Output of a DFT surrogate for known or invented materials (not calculations):

With ML-r2SCAN meta-GGA, we obtain for orthorhombic La7Ir2Sn2 in Imm2 a predicted band gap of 0.00 eV.